Estimated by a model fitted to DFT

compound, method, remark, work of separation [J/m²]
rhombohedral Ti₅Al₂C₃ (0001)/orthorhombic Na₂PtO₂ (011) interface, surrogate r²SCAN+rVV10, this method failed a lab check: work of separation, 1.92
cubic TiN (100)/tetragonal CuPN₂ (101) interface, surrogate r²SCAN+rVV10, this method failed a lab check: work of separation, 2.07
K (110) coating on TaB (111) (CrB type), surrogate r²SCAN+rVV10, "this method has passed no lab check, and failed one on pairs that react", 1.06
cubic Co₂MnGe (110)/trigonal CaI₂ (0001) interface, surrogate r²SCAN+rVV10, this method failed a lab check: work of separation, 0.36
tetragonal ZrS (001)/tetragonal Pd₄Se (001) interface, surrogate r²SCAN+rVV10, -, 2.5
tetragonal CoSn₂ (101)/cubic NaBr (100) interface, surrogate r²SCAN+rVV10, this method failed a lab check: work of separation, 0.25
R-3c LaCuO3(01-12) on Pnnm CrB4(101), surrogate r²SCAN+rVV10, -, 5
AgMg (110) coating on Al-terminated Ti₂AlC (0001) (211 MAX type), surrogate r²SCAN+rVV10, "this method has passed no lab check, and failed one on pairs that react", 2.15
cubic Li (100)/SiC (100) [F4̄3m] interface, surrogate r²SCAN+rVV10, this method failed a lab check: work of separation, 3.66
hexagonal YB₂ (101̄1)/cubic Ca₃BiN (110) interface, surrogate r²SCAN+rVV10, this method failed a lab check: work of separation, 1.1
orthorhombic PdSi (011)/tetragonal MoO₂ (100) interface, surrogate r²SCAN+rVV10, -, 1.41
rhombohedral Bi (0001)/orthorhombic V₃B₄ (001) interface, surrogate r²SCAN+rVV10, -, 1.82
cubic ThN (100)/rhombohedral BaSnF₆ (101̄0) interface, surrogate r²SCAN+rVV10, this method failed a lab check: work of separation, 2.54
monoclinic MoO₂ (101̄)/cubic ScNi₂ (111) interface, surrogate r²SCAN+rVV10, -, 3.12
tetragonal NbAs (101)/hexagonal Nb₄AlC₃ (0001) interface, surrogate r²SCAN+rVV10, -, 3.72
rhombohedral Bi (0001)/rhombohedral TlBiS₂ (101̄1) interface, surrogate r²SCAN+rVV10, this method failed a lab check: work of separation, 0.36
hexagonal Dy (101̄1)/cubic Mo (110) interface, surrogate r²SCAN+rVV10, -, 3.44
orthorhombic Pb₂OClF (111)/trigonal SrMg₂As₂ (0001) interface, surrogate r²SCAN+rVV10, -, 0.99
orthorhombic MgSiN₂ (010)/tetragonal CsAuCl₃ (001) interface, surrogate r²SCAN+rVV10, -, 0.44
Cmcm Ta3N5(001) on P-3m1 Ag2BaS2(0001), surrogate r²SCAN+rVV10, -, 1.43
Pt (111) coating on TaC (001) (rock salt type), surrogate r²SCAN+rVV10, "this method has passed no lab check, and failed one on pairs that react", 3.41
Im-3m Mo(110) on Fm-3m Co2MnSi(111), surrogate r²SCAN+rVV10, -, 4.82
tetragonal BaNb₄O₆ (100)/rhombohedral PtCoO₂ (011̄2) interface, surrogate r²SCAN+rVV10, -, 3.09
cubic La₂Hf₂O₇ (110)/cubic ScPtSb (110) interface, surrogate r²SCAN+rVV10, -, 0.93